Surrogate-model predictions

| Compound | Theory | Work of separation [J m-2] |
|---|---|---|
| film of cubic TiIr$_{3}$(100) on hexagonal Ta$_{3}$AlC$_{2}$(0001) | estimated r²SCAN+rVV10 | 6.85 |